Surrogate-model predictions

[ML-predicted r2SCAN] In2O3 (Ia-3), Re in interstitial configuration with charge +4, bixbyite: long-range migration barrier = 1.75 eV
[ML-predicted r2SCAN] α-Al2O3, diffusing Fe interstitials carrying total charge 0: migration enthalpy = 2.15 eV
[ML-r2SCAN] Sc2O3, S interstitial [0], bixbyite: kinetic barrier to long-range diffusion = 1.37 eV
[ML-predicted HSE06] HfO2 (P21/c), Pd in interstitial configuration [+3], monoclinic: kinetic barrier to long-range diffusion = 3.67 eV
[ML-HSE06] ZrSiO4 (I41/amd), Pt migration by the interstitial mechanism, zircon-type, charge +2: migration barrier = 1.09 eV
[ML-r2SCAN] GaP (F-43m), nickel hopping via vacancies, zinc-blende, on Ga's site, paired with a vacancy of Ga, charge -2: long-range migration barrier = 2.19 eV
[ML-estimated DFT-r2SCAN] zinc telluride (F-43m), interstitial vanadium diffusion, zinc-blende, neutral charge state: migration barrier = 1.01 eV
[ML-estimated r2SCAN] LaAlO3 (R-3c), Cu migration by the interstitial mechanism, rhombohedral, charge 0: migration enthalpy = 1.2 eV
[estimated r2SCAN] zinc-blende BAs, mobile interstitial Pt with charge 0: rate-limiting migration barrier = 1.18 eV
[estimated HSE06] GeO2, +2 state of Cr_i, rutile: migration enthalpy = 0.91 eV
[surrogate HSE06] bixbyite Y2O3, S_O with a neighbouring V_O in charge state +2: kinetic barrier to long-range diffusion = 1.84 eV
[surrogate HSE06] TiO2 (P42/mnm), Se migration by the vacancy mechanism, rutile, on O's site, paired with a vacancy of O, charge 0: energy barrier for diffusion (excluding formation) = 2.61 eV
[estimated r2SCAN] LiTaO3 (R3c), Ge(i) in charge state +2, rhombohedral: energy barrier for diffusion (excluding formation) = 1.61 eV
[estimated r2SCAN] Rh (Fm-3m), Y_Rh–V_Rh complex, fcc: migration energy = 2.03 eV
[ML-HSE06] ZnS (F-43m), Zr migration by the interstitial mechanism, zinc-blende, charge +1: migration barrier = 1.3 eV
[surrogate r2SCAN] zinc-blende ZnSe, 0 state of mobile interstitial Co: migration enthalpy = 0.3 eV
[ML-r2SCAN] AlAs, S interstitial in charge state +1, zinc-blende: activation energy for migration = 1.29 eV
[surrogate r2SCAN] HfSiO4 (I41/amd), Ag_i in the +2 charge state, zircon-type: migration enthalpy = 0.28 eV
[ML-estimated r2SCAN] BeO (P63mc), B interstitial in the +1 charge state, wurtzite: rate-limiting migration barrier = 1.13 eV
[estimated r2SCAN] CdTe (F-43m), interstitial Nb in the +4 charge state, zinc-blende: diffusion barrier = 1.49 eV
[ML-estimated r2SCAN] SiC (F-43m), Fe_C bound to a nearest-neighbour C vacancy in the +3 charge state, 3C: migration barrier = 5.52 eV